ML estimates for possibly hypothetical materials.

We ran ML-r2SCAN meta-GGA on NiPt(BO3)2 (R-3) and found that its ε_s is 8.3.